Estimated by a model fitted to DFT

According to estimated HSE06, the Ca_Hf-Te_O pair in monoclinic HfO2 (remark: shallow levels aren't counted) has a +6/+4 charge-state transition energy above the VBM of 0.49 eV.

At the ML-estimated HSE06 level, a Mg_Ga substitution next to sodium substituting for gallium in β-Ga2O3 (remark: shallow levels aren't counted) shows a -1/-2 thermodynamic level (from VBM) of 1.65 eV.

At the ML-HSE06 level, Te on Si's site next to interstitial Co in silicon (remark: shallow levels aren't counted) shows an energy of the +3/+2 transition above the valence band top of 0.13 eV.

According to ML-HSE06, an interstitial F atom and Si at a site normally held by As side by side in zinc-blende GaAs (remark: shallow levels aren't counted) has a position of the 0/-2 level above the VBM of 0.81 eV.

At the estimated HSE06 level, the As_Si-Zn_Si pair in α-quartz SiO2 (remark: shallow levels aren't counted) shows a ε(+1/0) referenced to the valence band edge of 0.86 eV.

At the ML-estimated HSE06 level, the nearest-neighbour pair of the Li_i defect and the Ti-on-Zr substitution in monoclinic ZrO2 (space group P21/c) (remark: shallow levels aren't counted) shows a location of ε(+1/0) above the valence band edge of 3.38 eV.

At the estimated HSE06 level, As on Hf's site next to Zn on Zr's site in HfZrO4 (space group Pc) (an ordered alloy) (remark: shallow levels aren't counted) shows a ε(0/-1) above the valence band maximum of 1.12 eV.

At the ML-estimated HSE06 level, Si replacing an O atom beside I on the N site in Si2N2O (space group Cmc21) (remark: shallow levels aren't counted) shows a transition level above valence band (+1/0) of 2.85 eV.